Estimates, from a fitted model

# ML-estimated thermal conductivity λ [W/(m K)]; ML-estimated atomic volume [Å³]
YGaP2: 5.3 22
P1 Fe2PbO4: 3.35 14.3
RbAsSe3: 0.85 31
Eu2PdH6: 8.5 11.7
Pr3Al5O12: 7.7 11.5
LiSe: 1.60 19.8
Ca3InSb3: 1.32 30
Zr0.9CoTi0.1Sb: 11.9 18.5
Al2HgB4Se10: 1.54 22
Ta2PdO6: 7.0 11.8
Eu2GeP2: 1.98 25
B2Se3: 8.7 22
LiY0.94Er0.06F4: 5.00 11.9
Cd8Sn3Ge: 22.6 25
Er6Te2Co: 1.68 26
Sm2Ti2SnPt2S13: 1.57 21
RbAg3PtS4: 0.457 23
LiTaZnO4: 2.59 11.1
Mn3Tl2Te6: 2.46 29
FeH3: 17.3 5.7
Ho1.99Ni0.01O3: 8.5 14.8
Ru0.87Co0.13O2: 11.5 10.3
Rb2ErScF8: 1.81 16.5
Ho3Ag7Se8: 0.54 23
La3Bi5Mo: 4.91 29
Pd0.95Be0.05Se: 2.36 18.8
RbTi2Nb3O12: 1.77 14.0
K2GeW3O12: 1.73 14.4
Sm2WO5: 2.99 13.8
CrGeSe3: 2.78 22
CuBiTe2: 1.03 28
MoAs4: 7.0 18.2